orthorhombic SnMnSb2S8 (Cmmm, No. 65) by ML-r2SCAN+U (remark: without LO-TO splitting) => highest zone-center phonon frequency 352 cm⁻¹
GaN(10-10) with a HfSi overlayer by ML-r2SCAN => interface energy 0.95 J/m²
Zr4GeSi3 (P21/m), neutral Zr vacancy, Zr-rich by ML-r2SCAN => formation energy 3.57 eV
rhombohedral Ca6Sc6Ti2O19 (calcium scandium titanium oxide) (R3, No. 146), (10-11) surface by an ML model of the study of adsorption in HSE06+D4 (starting from r2SCAN's structures) => adsorption energy of F by HSE06+D4 -0.23 eV
orthorhombic PdNiO3 (palladium nickel oxide) (Pnma, No. 62) by ML-r2SCAN+U => shear modulus 89 GPa
3C-SiC(110) with a PdZn overlayer by ML-r2SCAN with HSE06 band edges (remark: this method failed a lab check) => electron barrier 0.72 eV
Pnma Ir2Si(010) on R-3m RbYS2(0001) by ML-r2SCAN+rVV10 with HSE06 band edges (remark: this method failed a lab check) => electron barrier 2.90 eV
junction between In0.4375Al0.5625As0.375Sb0.625 and InAs0.875Sb0.125 (substrate: GaSb(001)) by ML-HSE06 with spin–orbit coupling (remark: this method failed a lab check) => electron barrier from the first layer into the second -1.03 eV
tetragonal ZrTa15Co2Ge10 (zirconium tantalum cobalt germanide) (I-4m2, No. 119) by ML-r2SCAN => resistivity at 300 K 92 μΩ cm
tetragonal Sc2Ni3PtSi4 (scandium nickel platinum silicide) (P-4m2, No. 115) by ML-r2SCAN => bulk modulus 165 GPa
a-(ZrO2)0.59(MgO)0.41 by ML-r2SCAN+rVV10 (remark: a learned potential made the glass) => density 4.72 g/cm³
MgI2(0001) (P-3m1)/BeS(111)B (F-43m) by ML-r2SCAN+rVV10 (remark: this method failed a lab check) => work of separation 0.26 J/m²
a-Ge16As12Te35S37 by ML-r2SCAN+D3 (remark: a learned potential made the glass) => predicted gap without tail states 1.40 eV
double perovskite WMgCa2O6, antisite W on the Mg sublattice by ML-HSE06 (remark: further charges may be stable) => transition level above valence band (0/-1) 4.58 eV
rhombohedral AgRu2Ge (silver ruthenium germanide) (R-3, No. 148) by ML-r2SCAN => plasma frequency 3.24 eV
LiSn(SSe4)F·2H2O (P21/m), (001) surface, from the bulk band edges by ML-HSE06 => ionization potential 6.10 eV